Estimates for ideal, clean interfaces

formula	functional	remark	work of separation [J/m²]
TaSb2(10-1) (C2/m)/Cr(100) (Im-3m) interface	ML-predicted r2SCAN+rVV10	-	2.28
TaC(100) (Fm-3m)/HfTe3(001) (P21/m) interface	ML-predicted r2SCAN+rVV10	-	0.95
HfMo2(111) (Fd-3m)/Ti2N(210) (P42/mnm) interface	ML-predicted r2SCAN+rVV10	-	4.59
Sr(111) in contact with N-ended TaN(10−12) (tungsten carbide type)	ML-predicted r2SCAN+rVV10	this method has passed no lab check, and failed one on pairs that react	2.14